Machine-learning estimates, not calculations

surrogate r²SCAN+rVV10 predicts that Hf(10$\bar{1}$0) with a TiN(100) overlayer has a work of separation of 2.7 J/m². surrogate r²SCAN+rVV10 predicts that V$_2$MoO$_8$(010) with a TaN(10$\bar{1}$0) (P$\bar{6}$m2) overlayer (remark: this method failed a lab check: work of separation) has a work of separation of 1.7 J/m². surrogate r²SCAN+rVV10 predicts that P-3m1 Ti2O(0001) on R3m MoS2(0001) (remark: this method failed a lab check: work of separation) has a work of separation of 2.1 J/m². surrogate r²SCAN+rVV10 gives Fm-3m NbN(100) on Fd-3m LiZn(111) a work of separation of 1.5 J/m². surrogate r²SCAN+rVV10 predicts that PtS$_2$(0001) with a SrS(100) overlayer has a work of separation of 0.4 J/m². surrogate r²SCAN+rVV10 gives MnAs(10$\bar{1}$1) with a Sb$_2$Te(0001) overlayer a work of separation of 0.9 J/m². surrogate r²SCAN+rVV10 predicts that MoP(10$\bar{1}$1) with a NbAu$_2$(10$\bar{1}$0) overlayer has a work of separation of 4.3 J/m². surrogate r²SCAN+rVV10 gives BP(110) with a ZrMo$_2$(110) overlayer (remark: this method failed a lab check: work of separation) a work of separation of 3.9 J/m².